Estimated by a model fitted to DFT

| compound | space group | case | method | result |
|---|---|---|---|---|
| germanium-I | - | Mn interstitial neighboring a substitutional Te dopant (Mn(i)–Te(Ge)) | ML-predicted HSE06 hybrid DFT | binding energy (positive if they attract) (Te_Ge(+2) + Mn_i(0) + e⁻ → Te_Ge–Mn_i(+1)) 0.48 eV |
| wurtzite gallium(III) nitride | #186 | Te substituting for N neighboring B substituting for Ga (TeN–BGa) | ML-estimated HSE06 hybrid DFT | binding energy (positive if they attract) (B_Ga(0) + Te_N(+2) → B_Ga–Te_N(+2)) 1.37 eV |
| beta-Ga2O3 | C2/m | C on Ga's site next to F on O's site | estimated HSE06 hybrid DFT | binding energy (positive if they attract) (C_Ga(+1) + F_O(+1) + 2 e⁻ → C_Ga–F_O(0)) 0.89 eV |
| cubic scandia | - | Co interstitial neighboring Al substituting for Sc (Co(i)–Al(Sc)) | surrogate HSE06 hybrid DFT | binding energy (positive if they attract) (Al_Sc(-1) + Co_i(-1) → Al_Sc–Co_i(-2)) 0.51 eV |